Ag₂AsS₃ [Cmc2₁] was studied in ML-r²SCAN, where its C13 equals 32 GPa.
BaRaB₆PbO₁₂ [C2] was studied in ML-r2SCAN and HSE06, where its C13 equals 35 GPa.
Within ML-r²SCAN, intermetallic SrAgRb [Pnma] is found to have a C13 of 8 GPa.
CsTi2SbO6 [P-3] was studied in ML-r²SCAN, where its C13 equals 14 GPa.
Within ML-r²SCAN, Cs₂AgZnO₅Si₅N₅ [Pmn2₁] is found to have a C13 of 45 GPa.
Within ML-r²SCAN, CaBiO₄B [P2₁/c] is found to have a C13 of 51 GPa.
Ba₂In₄GaGe₃ (barium indium gallium germanide) [P6̄2m] was studied in ML-r²SCAN, where its C13 equals 28 GPa.
Within ML-r²SCAN, Ca₂MgZn₄Ge₃ (calcium magnesium zinc germanide) [P4̄m2] is found to have a C13 of 36 GPa.
CsPrMgTe3 [Cmcm] was studied in ML-r2SCAN+rVV10, where its C13 equals 10 GPa.
Within ML-r2SCAN+rVV10, C32H24Br4N8O10Be [P-1] is found to have a C13 of 14 GPa.
TiSnO₃ (titanium tin oxide) [I4] was studied in ML-r²SCAN, where its C13 equals 26 GPa.
GaGe2Mo4PdS11 [P-3m1] was studied in ML-r2SCAN+rVV10, where its C13 equals 19 GPa.
La₂YbS₄ (lanthanum ytterbium sulfide) [I4̄2d] was studied in ML-r²SCAN, where its C13 equals 41 GPa.
Within ML-r²SCAN, intermetallic DyPd₂In [Pnma] is found to have a C13 of 86 GPa.
Within ML-r²SCAN, intermetallic HfZrCu [Cmcm] is found to have a C13 of 97 GPa.
ordered CaPtZn₀.₅Cd₁.₅ [Cm] was studied in ML-r²SCAN, where its C13 equals 49 GPa.